Estimated by a model fitted to DFT

Compound, Functional, Remark, Result
Ni₅Ge₃(100) deposited on tantalum oxynitride (111̄), ML-r²SCAN+rVV10, this method failed a lab check: work of separation, work per unit area to separate the interface into two free surfaces 1.8 J/m^2
C40-type tantalum disilicide (101̄1)/AgMg(110) interface, ML-r²SCAN+rVV10, "this method has passed no lab check, and failed one on pairs that react", reversible work per unit area to separate the interface into two free surfaces 2.2 J/m^2
tantalum tetratelluride (100) deposited on rhombohedral indium monoselenide (0001), ML-r²SCAN+rVV10, this method failed a lab check: work of separation, work per unit area to separate the interface into two free surfaces 0.2 J/m^2
Ca₃GeO(110) deposited on MgPSe₃(0001), ML-r²SCAN+rVV10, -, work per unit area to separate the interface into two free surfaces 1 J/m^2
scheelite-type lead tungstate (001)/Al₃Sc(111) interface, ML-r²SCAN+rVV10, this method failed a lab check: a work of adhesion's change between two substrates, reversible work per unit area to separate the interface into two free surfaces 1.1 J/m^2
tantalum arsenide (001) deposited on Pd₃Te₂(010), ML-r²SCAN+rVV10, -, work per unit area to separate the interface into two free surfaces 1.5 J/m^2
copper scandium oxide (101̄0) deposited on argon(111), ML-r²SCAN+rVV10, -, work per unit area to separate the interface into two free surfaces 0.2 J/m^2
V₃Ge(110) deposited on potassium niobate (010), ML-r²SCAN+rVV10, this method failed a lab check: work of separation, work per unit area to separate the interface into two free surfaces 2.4 J/m^2
Nb₅Se₄(110) deposited on magnesium bromide (0001), ML-r²SCAN+rVV10, this method failed a lab check: work of separation, work per unit area to separate the interface into two free surfaces 0.2 J/m^2
lithium peroxide (101̄2) deposited on Na₃OCl(110), ML-r²SCAN+rVV10, -, work per unit area to separate the interface into two free surfaces 1 J/m^2
dimolybdenum carbide (101) deposited on calcium hydride (001), ML-r²SCAN+rVV10, this method failed a lab check: work of separation, work per unit area to separate the interface into two free surfaces 2.3 J/m^2
I4/mmm NbGa3(001) on I4/mmm Ba2ZrO4(001), ML-r²SCAN+rVV10, this method failed a lab check: work of separation, work per unit area to separate the interface into two free surfaces 0.7 J/m^2
I-42d CuAlS2(110) on Immm LiC(101), ML-r²SCAN+rVV10, -, work per unit area to separate the interface into two free surfaces 0.7 J/m^2
potassium magnesium fluoride (110) deposited on lanthanum tantalate (001), ML-r²SCAN+rVV10, -, work per unit area to separate the interface into two free surfaces 1.1 J/m^2
MnP-type platinum silicide (011)/lead(001) interface, ML-r²SCAN+rVV10, "this method has passed no lab check, and failed one on pairs that react", reversible work per unit area to separate the interface into two free surfaces 1.4 J/m^2
SmRh(111) deposited on CaTi₂O₄(001), ML-r²SCAN+rVV10, -, work per unit area to separate the interface into two free surfaces 2.4 J/m^2